formula, symmetry, method, direction-averaged coefficient of linear thermal expansion (CLTE) at 300 K [ppm/K]
orthorhombic ruthenium(II) iodide, "Pmn2_1, orthorhombic", ML-r2SCAN+rVV10, 16.1
hexagonal MnFeO3, "P6_3cm, hexagonal", ML-r2SCAN+U, 7.1
BeHg3Te4, P-43m, ML-r2SCAN+rVV10, 6.8
AlGa11C2O14, Cmc21, ML-DFT (r2SCAN), 2.8